Calculated results with some random noise added

approximate HSE06 gives a strontium atom occupying a hafnium site next to the oxygen vacancy in monoclinic HfO2 a binding energy (positive if they attract) (Sr_Hf(-2) + v_O(+1) → Sr_Hf–v_O(-1)) of 1.01 eV.